Properties predicted by machine learning for known or invented materials.

According to ML-r2SCAN+rVV10, Al₅Sb₄AuS₈O₆ (I4/mmm) has an estimated gap slope with log volume of 2.4 eV.
At the ML-r2SCAN+rVV10 level, Ca(CH₃)(H₅BC)₂ (P2₁/c) shows an estimated gap slope with log volume of -0.2 eV.